Estimated by a model fitted to DFT

Calculations on Fm3̄m Al(100) deposited on R3̄m NaYS₂(101̄4) with estimated r2SCAN+rVV10 (remark: this method failed a lab check: work of separation) yield a work per unit area to separate the interface into two free surfaces of 0.61 J/m². With estimated r2SCAN+rVV10, we obtain for P4/mbm Hf₃Si₂(100) deposited on Pm3̄m ScAl₃(100) a work per unit area to separate the interface into two free surfaces of 3.06 J/m². With estimated r2SCAN+rVV10, we obtain for C2/m Ni3Sn4(20-1) on P63/mmc Tm(0001) a work per unit area to separate the interface into two free surfaces of 3.13 J/m². Calculations on Pmmn RuB₂(001) deposited on Fm3̄m ZrC(100) with estimated r2SCAN+rVV10 yield a work per unit area to separate the interface into two free surfaces of 2.44 J/m². With estimated r2SCAN+rVV10, we obtain for P6₃/mmc PtSn(101̄1) deposited on Cmme Pb₂OClF(111) (remark: this method failed a lab check: work of separation) a work per unit area to separate the interface into two free surfaces of 0.94 J/m². Calculations on Pnma IrSi(011) deposited on P4/nmm PrOI(001) with estimated r2SCAN+rVV10 (remark: this method failed a lab check: work of separation) yield a work per unit area to separate the interface into two free surfaces of 0.29 J/m². With estimated r2SCAN+rVV10, we obtain for Cmcm ZrGe2(010) on Pnma NiSi(001) a work per unit area to separate the interface into two free surfaces of 2.76 J/m². Calculations on I4̄ Cu₂ZnSnS₄(100) deposited on P3̄1m SrSb₂O₆(101̄2) with estimated r2SCAN+rVV10 yield a work per unit area to separate the interface into two free surfaces of 0.87 J/m².